Estimates, from a fitted model

Columns: ML-estimated index of refraction; ML-estimated Young modulus [GPa]; ML-estimated thermal conductivity [W/(cm K)]; ML-estimated Debye θ [K]
ZnLaAl3O7 1.77, 143, 0.0278, 498
Na2Co2S3O12 1.61, 76, 0.0273, 450
InRhS3 3.57, 98, 0.0346, 297
FePH4F3 1.58, 41.4, 0.0192, 367
F-43m BeHg2Se3 2.93, 56, 0.0083, 186
Ba2CuSn2Cl2O6 1.88, 75, 0.0214, 285
C2/c BaH4SO6 1.55, 32.5, 0.0114, 291
Be3Al2Sn6O18 1.89, 246, 0.070, 587